Surrogate-model predictions

crystal & functional & remark & interfacial work of separation [J m⁻²] \\
\hline
Ti$_2$GaN(0001) [P6$_3$/mmc]/Ir(100) [Fm-3m] stack & ML-predicted r2SCAN+rVV10 & - & 7 \\
CoSn$_2$(110) [I4/mcm]/NaInSe$_2$(01-12) [R-3m] stack & ML-predicted r2SCAN+rVV10 & this method failed a lab check: work of separation & 0.6 \\
Pm-3m TiIr3(110) on Pm-3n Nb3Sn(110) & ML-predicted r2SCAN+rVV10 & - & 6 \\
PtSb(10-11) [P6$_3$/mmc]/MgV$_2$O$_6$(001) [C2/m] stack & ML-predicted r2SCAN+rVV10 & this method failed a lab check: work of separation & 0.6 \\